formula & space group & method & remark & highest Γ-point phonon frequency [cm-1] \\
\hline
CoSiF6 & R-3 & ML-r²SCAN+U & without LO-TO splitting & 756 \\
YGaO3 & Pnma & ML-DFT (r2SCAN) & without LO-TO splitting & 675 \\
Dy3AlO6 & Cmc21 & ML-r²SCAN+rVV10 & without LO-TO splitting & 766 \\
K3WOS3Cl & Pca21 & ML-DFT (r2SCAN) & without LO-TO splitting & 876 \\
TlTiN2 & I-42d & ML-DFT (r2SCAN) & without LO-TO splitting & 768 \\
MnBa2SnO6 & R3 & ML-r²SCAN+U & without LO-TO splitting & 703 \\
BaBe2MnF8 & C2/m & ML-r²SCAN+U & without LO-TO splitting & 861 \\
CaY3InGa4ZrO15 & C2 & ML-DFT (r2SCAN) & without LO-TO splitting & 747 \\
Li3(SeO4)F & I-42m & ML-DFT (r2SCAN) & without LO-TO splitting & 881 \\
La2MgTiO6 & R3 & ML-hybrid DFT (HSE06) & without LO-TO splitting & 727 \\
RbZnP3O9 & R32 & ML-DFT (r2SCAN) & without LO-TO splitting & 1292 \\
manganese metagermanate & R3c & ML-r²SCANh & without LO-TO splitting & 740 \\